Co3Fe3P4O16 in P2_1, (10-1) slab by ML-r2SCAN meta-GGA -> γ_surf 0.68 J/m2
Pt33Te31 in R3m, (02-21) surface by ML-r2SCAN+rVV10 -> γ_surf 0.72 J/m2
Au5Gd in Cmmm, (001) slab by ML-r2SCAN meta-GGA -> γ_surf 0.99 J/m2
InSeO3F in P-1, (-114) slab by ML-r2SCAN meta-GGA -> γ_surf 0.51 J/m2
HfCuP2 in P4/nmm, (103) surface by ML-r2SCAN meta-GGA -> γ_surf 1.17 J/m2
GaHfPd2 in P6_3/mmc, (0001) slab by ML-DFT (PBEsol) -> γ_surf 1.91 J/m2
MgY3C4 in Immm, (010) slab by ML-r2SCAN meta-GGA -> γ_surf 1.26 J/m2
Mn4Ge2Sb in R-3m, (0001) slab by ML-r2SCAN meta-GGA -> γ_surf 0.56 J/m2